# Properties predicted by machine learning for real and hypothetical materials

ML-r2SCAN run on Mn3Co4Ga [I4/mmm, #139] finished: vibrational contribution to the free energy at 298 K = 7 meV atom⁻¹
ML-r2SCAN run on Zr21Ti3Al4Sn28 [C2/m, #12] finished: vibrational contribution to the free energy at 298 K = -30 meV atom⁻¹
ML-r²SCAN+rVV10 run on Cu2BeGeSe4 [I-4] finished: vibrational contribution to the free energy at 298 K = -16 meV atom⁻¹
ML-r²SCAN+rVV10 run on Rb3Pr3Y4Mn5Se17 [P4/nmm] finished: vibrational contribution to the free energy at 298 K = -44 meV atom⁻¹
ML-r2SCAN run on Sm2O2S [P-3m1] finished: vibrational contribution to the free energy at 298 K = 13 meV atom⁻¹
ML-r²SCAN+rVV10 run on FeNd2TeSe3 [P1] finished: vibrational contribution to the free energy at 298 K = -46 meV atom⁻¹
ML-r2SCAN run on Rb2PdF6 [Fm-3m, #225] finished: vibrational contribution to the free energy at 298 K = -6 meV atom⁻¹
ML-r²SCAN+rVV10 run on Ba2ThS6 [P4_2/nmc, #137] finished: vibrational contribution to the free energy at 298 K = -27 meV atom⁻¹